Surrogate-model predictions

AgPt6Mg5 (space group Cmmm) | ML-r2SCAN | reflectance at a wavelength of 633 nm: 61.1 %
Rh9Pd6Sn5Sc (space group I4/mmm) | ML-r2SCAN | reflectance at a wavelength of 633 nm: 61.5 %
InAg6Mg5 (space group Immm) | ML-r2SCAN | reflectance at a wavelength of 633 nm: 67.3 %
PtNi2Si4 (space group R-3m) | ML-r2SCAN | reflectance at a wavelength of 633 nm: 46.7 %
IrIn3Si3 (space group Cmcm) | ML-r2SCAN | reflectance at a wavelength of 633 nm: 60.5 %
Zr8C3Bi2N3 (space group P-3m1) | ML-r2SCAN | reflectance at a wavelength of 633 nm: 62.3 %
AlCa2 (space group Pnma) | ML-r2SCAN | reflectance at a wavelength of 633 nm: 59.7 %
AuHf2In (space group P4mm) | ML-r2SCAN | reflectance at a wavelength of 633 nm: 55.2 %
YMgPt2P2 (space group P63/mmc) | ML-r2SCAN | reflectance at a wavelength of 633 nm: 51.1 %
Ni5BTe2 (space group I4/mmm) | ML-r2SCAN+rVV10 | reflectance at a wavelength of 633 nm: 59.5 %
CdCu2Zr (space group Fm-3m) | ML-r2SCAN | reflectance at a wavelength of 633 nm: 45.2 %
Ni2AlSrSi4 (space group Amm2) | ML-r2SCAN | reflectance at a wavelength of 633 nm: 45.7 %